{"formula": "amorphous Ge16As20Te5Se59 (at.%)", "xc": "an ML model of a learned potential", "density ρ [g/cc]": 4.16}
{"formula": "amorphous Sb23Ga26S51", "xc": "an ML model of a learned potential", "density ρ [g/cc]": 4.09}
{"formula": "amorphous tantalum silicon aluminum oxynitride (Si/(Ta+Si+Al) = 0.38, Al/(Ta+Si+Al) = 0.09, N/(N+O) = 0.22)", "xc": "an ML model of a learned potential", "density ρ [g/cc]": 5.27}
{"formula": "amorphous Ge11Sb8Se81", "xc": "an ML model of a learned potential", "density ρ [g/cc]": 4.29}
{"formula": "amorphous Ga18Sb14S68 (at.%)", "xc": "an ML model of a learned potential", "density ρ [g/cc]": 3.38}
{"formula": "amorphous Ga20Ge5Si12Se52S11 (at.%)", "xc": "an ML model of a learned potential", "density ρ [g/cc]": 3.84}
{"formula": "amorphous Si0.62Ta0.33Y0.05O1.556N0.389", "xc": "an ML model of a learned potential", "density ρ [g/cc]": 4.31}
{"formula": "amorphous Si75Ti25 oxynitride with 22% N", "xc": "an ML model of a learned potential", "density ρ [g/cc]": 2.73}
{"formula": "amorphous Si53Al47 oxynitride with 29% N", "xc": "an ML model of a learned potential", "density ρ [g/cc]": 2.75}
{"formula": "amorphous Si22As4Te74 (at.%)", "xc": "an ML model of a learned potential", "density ρ [g/cc]": 4.71}
{"formula": "amorphous Ge25As8S67", "xc": "an ML model of a learned potential", "density ρ [g/cc]": 2.47}
{"formula": "amorphous Ga18As6Te76 (at.%)", "xc": "an ML model of a learned potential", "density ρ [g/cc]": 5.45}